Estimates from a network trained on simulations (not calculations):

- triclinic BeInGaSe3S in No. 1: ML-r²SCAN+rVV10 and r²SCAN hole Frohlich coupling 0.93
- tetragonal IrNiGe4 in No. 123: ML-r2SCAN mean sound speed 2.28 km/s
- monoclinic C16H17AuO in No. 4: ML-r²SCAN+rVV10 volume 9.24 Å³ per atom
- monoclinic Cs2KAg9S6 in No. 12: ML-r2SCAN distance to the next valence band 0.041 eV
- rhombohedral Pd3O2 in No. 166: ML-r2SCAN Young's modulus 117 GPa
- W(111) [Im-3m] covered by tetragonal Mo3B2(110), coincidence cell 2: ML-r²SCAN+rVV10 contact potential 0.64 eV
- NaCeO4 in P21/c: ML-r2SCAN predicted least direct gap 1.64 eV
- Pd8GaGe2 in Immm: ML-r2SCAN interband ε2 (5 eV) 5.78